Surrogate-model predictions

Crystal & Method & Remark & W_sep [J/m2] \\
\hline
Tl(0001)–CaWO₄(001) (scheelite structure) interface & surrogate r²SCAN+rVV10 & this method failed a lab check: a work of adhesion's change between two substrates & 0.4 \\